* Ta (space group Im-3m), isolated Ru impurity: ML-r2SCAN solution energy E_sol (elemental solute reference) -1.3 eV
* TiTe2–single-layer HfSe2 interface: ML-r2SCAN+rVV10 unrelaxed interfacial cleavage energy 0.3 J/m^2
* thulium manganese telluride (TmMn2Te4) (space group P-3m1), (01-11) surface plane: ML-r2SCAN vacuum work function 5.2 eV
* lanthanum rhodium germanide (La4Rh7Ge6) (space group Im-3m), paired Ge-on-Rh and Rh-on-Ge antisites, charge: 0: ML-r2SCAN E_f (close antisite pair) 1.7 eV
* PrRhSi2 (space group Cmcm): ML-r2SCAN bulk elastic modulus 124 GPa
* LiPb (10-11) deposited on CoF2 (110): ML-r2SCAN+rVV10 with HSE06 band edges (remark: this method failed a lab check) n-type barrier height 1.9 eV
* Y2MgCdTe5 (space group P1): ML-r2SCAN+rVV10 hole effective mass 0.6 mₑ
* GdIr2V intermetallic (space group Fm-3m): ML-HSE06 predicted Eg 0.0 eV
* CsMgF3 (space group Pm-3m), Mg on Cs's site, in the growth that favours it most: ML-r2SCAN with HSE06 band edges (remark: further charges may be stable) formation energy with the Fermi level at midgap 0.4 eV
* Na6ScTa3Si6O24 (space group P1): ML-HSE06 predicted Eg 5.6 eV
* amorphous Sn47S31Zn22 oxide: ML-r2SCAN+rVV10 (remark: a learned potential made the glass) mass per unit volume 5.0 g/cm^3
* magnesium strontium oxide (Mg15SrO16) (space group P4/mmm): ML-r2SCAN (remark: without LO-TO splitting) highest-frequency Γ mode without LO–TO splitting 670 cm-1